| Crystal | Space group | Theory | η_max of an ideal 0.5 μm thick solar cell (direct transitions only) [%] |
|---|---|---|---|
| C14H8Br2Si6U | P-1 | ML-r2SCAN+rVV10 shifted to the HSE06 gap | 7.0 |
| RbNF4 | Cmc21 | ML-r2SCAN shifted to the HSE06 gap | 0.0 |
| BaCoF5 | C2/m, #12 | ML-r2SCAN+U shifted to the HSE06 gap | 0.0 |
| Cs6CuB4O10 | P1 | ML-r2SCAN shifted to the HSE06 gap | 0.2 |
| YCo3V2O8(OH)2 | C2/m, #12 | ML-r2SCAN+U shifted to the HSE06 gap | 0.7 |
| CaI2 | P-3m1 | ML-r2SCAN shifted to the HSE06 gap+SOC | 0.0 |
| ordered Cs1.5Rb0.5TlBr3 | P-1, #2 | ML-r2SCAN+rVV10 shifted to the HSE06 gap | 0.0 |
| SrBaTeO5 | C2/c, #15 | ML-r2SCAN shifted to the HSE06 gap | 0.0 |
| Pb3As2O8 | C2, #5 | ML-r2SCAN shifted to the HSE06 gap | 0.0 |
| Sr3Ca3MgCd2Sb6 | Cmc2_1, #36 | ML-r2SCAN+rVV10 shifted to the HSE06 gap | 16.9 |
| Na2Ca3TiO6 | C2/m, #12 | ML-r2SCAN shifted to the HSE06 gap | 0.0 |
| Ce2Te7O17Cl2 | P2/c | ML-r2SCAN shifted to the HSE06 gap | 5.9 |
| Ba8Sr3Bi6Te3P3 | P1, #1 | ML-r2SCAN shifted to the HSE06 gap+SOC | 10.8 |
| lanthanum fluorosulfide (LaSF) | P6_3/mmc, #194 | ML-r2SCAN shifted to the HSE06 gap | 1.2 |
| Li12HfN6 | R-3, #148 | ML-r2SCAN shifted to the HSE06 gap | 14.1 |
| Sr5GeSb2 | Pnma, #62 | ML-r2SCAN shifted to the HSE06 gap+SOC | 20.6 |
| Na2SiOS2 | Cmc21 | ML-r2SCAN shifted to the HSE06 gap | 0.0 |
| Ba3In2O5F2 | I4/mmm, #139 | ML-r2SCAN shifted to the HSE06 gap | 0.0 |
| Mn2PSbO6 | P2_1/c, #14 | ML-r2SCAN+U shifted to the HSE06 gap | 0.0 |
| Si12H13CdNO6S2 | P21 | ML-r2SCAN+rVV10 shifted to the HSE06 gap | 0.0 |
| Cs2SnAs2 | Ibam, #72 | ML-r2SCAN+rVV10 shifted to the HSE06 gap | 18.5 |
| La2B3Se3S2O5 | P2_1/c, #14 | ML-r2SCAN+rVV10 shifted to the HSE06 gap | 14.8 |
| ZnGeNd2O6 | C2/c, #15 | ML-r2SCAN shifted to the HSE06 gap | 0.0 |
| La2Be3SiB4O14 | P1, #1 | ML-r2SCAN shifted to the HSE06 gap | 0.0 |